Q: What does ML-HSE06 with spin–orbit coupling give for the AlP0.75As0.25/AlSb heterojunction on a (110) GaAs substrate (remark: this method failed a lab check)?
A: The ΔEc (AlSb relative to AlAs0.25P0.75) is -0.11 eV.